Every entry in this file is a machine-learned estimate of what the listed functional would return, not a calculated or measured result. Some random noise has been added.

At the ML-estimated r2SCAN+rVV10 level, the work of separation for In(101) on Sr-ended SrVO3(001) (cubic perovskite structure) with 6.9 N atoms per square nanometre between them (remark: this method has passed no lab check, and failed one on pairs that react) is 0.4 J/m2.
With ML-estimated r2SCAN+rVV10, the relaxed film-substrate work of separation for Pd-ended delafossite-type PdCoO2(0001) covered first with S at 1/4 monolayer coverage and then with Pd(001) (remark: this method has passed no lab check, and failed one on pairs that react) is 3.3 J/m².
The ML-estimated r2SCAN+rVV10 number for the interfacial work of separation of Ir(111) on Ti-ended Ti2AlN(0001) (211 MAX structure) with B at 1/4 monolayer coverage where the two meet (remark: this method has passed no lab check, and failed one on pairs that react) is about 6.2 J/m².
Evaluating the relaxed separation work for the Na(110)/N-ended TaN(0001) (tungsten carbide structure) interface with S at 1.14 monolayer coverage (remark: not checked against measurements) with ML-estimated r2SCAN gives about 0.1 J/m2.
If you need the impurity-modified work of separation for the Os(0001)/caesium chloride-type RuSi(110) junction incorporating O impurities at 4.8e14 cm⁻² (remark: this method has passed no lab check, and failed one on pairs that react), ML-estimated r2SCAN+rVV10 gives 2.3 J/m².
